Note: every value here is a machine-learned estimate of the named method's result; none was calculated or measured. Some random noise has been added.

For the complex formed by the S interstitial and the vanadium interstitial in zinc-blende SiGe (ordered alloy phase), the surrogate DFT-HSE06 binding energy (positive if they attract) (between neutral defects) is 0.8 eV.
Within the surrogate DFT-r2SCAN approximation, the dopant segregation energy (best interface site relative to the semiconductor interior, negative if the interface is preferred) for Cu₂As on silicon(001) with an interstitial Cr atom at the interface (remark: an idealized interface) takes the value -1.1 eV.
Using surrogate DFT-r2SCAN, we find that the interface segregation energy for one N atom in an interstitial position sitting between the TiAl₂ film and the silicon(110) surface (remark: an idealized interface) is -2.3 eV.
Surrogate DFT-HSE06 | the bismuth–vacancy complex ($\mathrm{Bi_{As}}$–$\mathrm{Va_{As}}$) in zinc blende AlAs | binding energy (isolated defects minus complex) for neutral defects | 0.7 eV
The surrogate DFT-HSE06 number for the complex binding energy (neutral pair from neutral constituents, isolated defects minus complex) of a nearest-neighbor $\mathrm{In_{Mg}}$–$\mathrm{Bi_{O}}$ pair in MgO is 4.94 eV.
